# Estimates from a network trained on simulations for materials that may not exist

ML-r2SCAN run on SrSnGe3O9 (P-6c2) finished: pressure coefficient of the band gap dE_g/dP = 51 meV/GPa
ML-r2SCAN run on La2Ag3Ga2 (C2/m) finished: interband contribution to ε2 at 5 eV = 7.31
ML-r2SCAN run on KIr3Te8 (Ibam) finished: V/N = 29.5 A^3/atom
ML-r2SCAN run on Cs2BaNp2O7 (I4/mmm) finished: conduction-band effective mass parallel to the ab plane = 3.1 m₀
ML-r2SCAN run on MnTaGe (I4/mmm) finished: Pugh ratio (K/G) = 2.05
ML-r²SCAN+rVV10 run on CoFeSe3 (P21/m) finished: cohesive energy = 3.89 eV/atom
ML-r²SCAN with HSE06 band edges run on LuVO4 (I41/a), magnesium replacing lutetium, at the chemical potential limit most favorable to the defect (remark: further charges may be stable) finished: charge-state +2 formation energy (EF at the VB maximum) = 1.08 eV
ML-r2SCAN run on Ba2FeAu4Ge3 (P-4m2) finished: ε1 at 633 nm = -0.9
ML-r2SCAN run on Ti3NbIrW7 (P1) finished: interband contribution to ε2 at 1 eV = 53.1
ML-r2SCAN run on Nb2V8Mo (C2/m) finished: N(EF) with SOC = 1.18 per eV per atom
ML-r²SCAN+rVV10 with HSE06 band edges run on R-3 ZnSnF6(01-12) on R-3c GaF3(01-12) finished: CBO (film − the substrate) = -0.63 eV
ML-r2SCAN run on Sc4Si3Ni2MoPt6 (P-62m) finished: binding energy per atom relative to free atoms (SOC included) = 5.73 eV/atom
ML-r²SCAN + SOC run on Ba2H3Br (P-3m1) finished: spin-splitting energy ΔE (CB) = 0.0 meV
ML-r2SCAN run on TaCuMn (Pnma) finished: interband contribution to ε2 at 0.5 eV = 62
ML-HSE06 run on CsGaW2O8 (P-3m1) finished: predicted energy gap including spin-orbit interaction = 6.27 eV
ML-r2SCAN run on Ca3Ga2N4 (P21/c) finished: sum of IR intensities = 8968 km/mol
ML-r²SCAN+U run on TlBe2VF8 (R-3) finished: c-axis hole effective mass = 24.0 m₀
ML-r2SCAN run on Cr8Ge3SeS4 (R-3m) finished: L* = 70.9
ML-r2SCAN run on Zr4RhCa (I422) finished: interband contribution to ε2 at 5 eV = 7.22
ML-r2SCAN run on Ti3PdPt2Zn2Al (P4/nmm) finished: C33 = 233 GPa
ML-r2SCAN run on SrHf3Zr3CdO2 (Cmcm) finished: average acoustic velocity = 2.86 km s⁻¹
ML-r2SCAN run on Lu3Ga3Co3CuAs2 (Pmm2) finished: mean interband ε″ (800–2500 nm) = 27.6
ML-r²SCAN+rVV10 run on Ba2Mn(OH)6 (R-3) finished: V/N = 10.8 A^3/atom
ML-r2SCAN run on Zr2Pd4InAl (P-3m1) finished: unscreened plasma energy of the conduction electrons = 4.51 eV